crystal & symmetry & system & method & remark & result \\
\hline
hexagonal CuAlO$_{2}$(10$\bar{1}$0) grown on hexagonal LiO(11$\bar{2}$0) & - & - & ML-r2SCAN+rVV10 & this method failed a lab check & work of separation (WoS) 1.14 J/m² \\
amorphous As36Ga13Ge11Se40 & - & - & ML-HSE06 & a learned potential made the glass & estimated electronic gap not counting tail states 1.95 eV \\
orthorhombic rubidium zirconium sulfide (Rb$_{2}$ZrS$_{4}$) & Pbca & (001) surface & ML-r2SCAN+rVV10 & - & ionization energy 4.18 eV \\
Ni5Mn4Al6Si3O24 & Cm & - & ML-r²SCAN & - & modulus of elasticity in shear 82 GPa \\
monoclinic titanium tin fluoride (TiSnF$_{6}$) & Cc & - & ML-r²SCAN & - & modulus of elasticity in shear 10.4 GPa \\
Al & Fm-3m & dilute Ga solute & ML-r²SCAN & - & enthalpy of dissolution of the solute from its elemental form 0.30 eV \\
Ba3Ti3O6(AlO3)2 & P-62m & carriers: electrons & ML-HSE06 with spin-orbit coupling where it matters, over all directions & - & electron effective mass 1.27 m_0 \\
orthorhombic sodium gold tin telluride (NaAuSnTe$_{2}$) & Pnma & (011) surface & ML-r²SCAN & - & ionization energy 4.37 eV \\
Y$_{0.5}$Bi$_{0.5}$ScO$_{3}$/NaSbO$_{3}$ interface, (001) orientation, at the in-plane lattice constant of YScO$_{3}$ & - & - & an ML model of a dielectric-dependent hybrid with spin–orbit coupling & this method failed a lab check & E$_{c}$(NaSbO$_{3}$) - E$_{c}$(Y$_{0.5}$Bi$_{0.5}$ScO$_{3}$) -2.64 eV \\
tetragonal palladium rhodium germanide (Pd$_{3}$Rh$_{4}$Ge) & P4/mmm & - & ML-r²SCAN & - & estimated VBM–CBM gap 0.00 eV \\
monoclinic bismuth zinc sulfide (Bi$_{4}$ZnS$_{7}$) & C2/m & - & ML-HSE06 & - & electron effective mass 0.29 m_0 \\
bilayer AgNH$_{3}$I & - & - & ML-r2SCAN+rVV10 & this method failed a lab check & reversible work of separation per unit interface area 0.303 J/m² \\